Every entry in this file is a machine-learned estimate of what the listed functional would return, not a calculated or measured result. Some random noise has been added.

For the segregation energy per atom (most stable interface position minus a position inside the semiconductor) for a single vanadium interstitial at the boundary between Ge(001) and a film of amorphous Ho0.7Si0.3O1.41N0.16 (remark: an idealized interface; a learned potential made the glass), the ML-estimated r2SCAN value is -7.3 eV.
The entry for an extra Ag atom between lattice sites sitting between the NbO (relaxed from COD 1010410) film and the Ge(111) surface (remark: an idealized interface) records the ML-estimated r2SCAN dopant segregation energy as -2.69 eV.
The table lists the ML-estimated r2SCAN segregation energy (final minus initial energy as the dopant leaves the semiconductor interior for the best interface site) for an interface between amorphous Si0.7Ge0.3O2 and Si(001) containing a substitutional Zn atom (remark: an idealized interface; a learned potential made the glass) as -0.09 eV.
For reference, the ML-estimated r2SCAN segregation energy for one S atom in an interstitial position in the interfacial region of YTe (relaxed from COD 9008769)/Si(111) (remark: an idealized interface) is -5.14 eV.
Using ML-estimated r2SCAN, we find that the dopant segregation energy for one In atom in place of a host Si atom at the junction of HfC and SiGe(001) (remark: an idealized interface) is -1.0 eV.
Using ML-estimated r2SCAN, we find that the bulk-to-interface transfer energy (dopant energy at the best interface site minus that in the semiconductor) for Cr at an interstitial site at the junction of CoSi and Si(111) (remark: an idealized interface) is -2.06 eV.
According to ML-estimated r2SCAN, the segregation energy for an interstitial Au atom placed at the alpha-FeSi2-on-Si(001) interface (remark: an idealized interface) equals about -2.6 eV.
